# Surrogate-model predictions for known or invented materials (not calculations)

Crystal & Space group & System & Functional & Remark & Result \\
\hline
Sr6NP2Cl3 & C2/m & - & ML-r2SCAN + SOC & - & VB spin-splitting coefficient α 0.0000 eV Å \\
C20H15BrN2OS & P-1 & - & ML-r2SCAN meta-GGA & - & reflectivity below the band gap 0.081 \\
TaTiSe4 & P2/m & - & ML-r2SCAN+rVV10 & - & theoretical density 6.75 g/cm3 \\
Hf2GeO6 & P2_1/c & - & ML-r2SCAN meta-GGA & - & effective longitudinal optical phonon frequency 73.0 meV \\
Cs3CuPb4F20 & Cc & - & ML-r2SCAN meta-GGA & - & frequency of the uppermost LO branch as q → 0 562 1/cm \\
TlIn9Te8P2Se12 & P21/m & Se on In's site, in the growth that favours it most & ML-r2SCAN with HSE06 band edges & further charges may be stable & defect formation energy at the valence band maximum (q = +1) 1.24 eV \\
C20H28MgAg2O26 & C2/m & - & ML-r2SCAN+rVV10 shifted to the HSE06 gap & - & Abbe number (νd) 20.6 \\
Ga2Sc2Tb3Li2 & Pm & - & ML-r2SCAN meta-GGA & - & phonon cut-off frequency ν_max 351 1/cm \\